Estimates from a network trained on simulations for possibly hypothetical materials (not simulated directly):

LiSn4Se8 (lithium tin selenide) [R3m, rhombohedral], neutral Sn monovacancy, in the tin-rich limit; ML-DFT (r2SCAN); energy of formation 1.30 eV
Ca5Mn3Pd2S10 (calcium manganese palladium sulfide) [P-1, triclinic]; ML-r2SCAN+rVV10 and HSE06; electronic contribution to the dielectric constant 7.76
ordered Ti0.5Hf0.5O2 [Cmmm, orthorhombic], Ti monovacancy; ML-r2SCAN with HSE06 band edges (remark: further charges may be stable); trap level Et − Ev (0/+) 0.83 eV
glassy 43BaO-35GeO2-22TiO2 (mol%); ML-r2SCAN+rVV10 (remark: a learned potential made the glass); Young's modulus E 54 GPa
ZnH13C10N2ClO12 [P4/nmm, tetragonal]; ML-DFT (r2SCAN); electronic contribution to the dielectric constant 2.67
RbTlTiO3 (rubidium thallium titanium oxide) [Cmcm, orthorhombic], Ti self-interstitial; ML-hybrid DFT (HSE06) (remark: further charges may be stable); trap level Et − Ev (0/+) 3.16 eV
IrCo2Ga2In2 intermetallic [R-3m, rhombohedral], (01-15) slab; ML-RPBE; RPBE adsorption energy of H -0.38 eV
Ca2Sn(100) (Pnma) covered by Lu(10-10) (P63/mmc), fit 2; ML-r2SCAN+rVV10 (remark: this method failed a lab check); work of interfacial separation 1.34 J m⁻²